Rb2TbYGe4O12 (C2/c)
functional: ML-r2SCAN
hole DOS mass m_dh: 9 m_0

Ge6H3ClF5N (P-1)
functional: ML-r²SCAN+rVV10 shifted to the HSE06 gap
predicted offset of the absorption onset above the band gap: 0.15 eV

Cs2Sc2ThTe6 (C2/m)
functional: ML-r²SCAN+rVV10
E_CB2 − E_CB1: 0.2 eV

SrAu2Te2 (I41/amd)
functional: ML-r²SCAN+rVV10 and r²SCAN
hole polaron binding energy: 15 meV

Ho2GaS (Cmcm)
functional: ML-r2SCAN
g(E_F): 0.39 per eV per atom

Cs3(B12H12)Cl (R-3m)
functional: ML-r2SCAN
Pugh's ratio B/G: 1.7

CsPu2S6 (Pmn21)
functional: ML-r2SCAN
DOS at the Fermi level (SOC included): 0.26 per eV per atom

LiGaSiS4 (I-4), T = 300 K
functional: ML-r²SCAN+rVV10
median heat-carrier MFP: 82 nm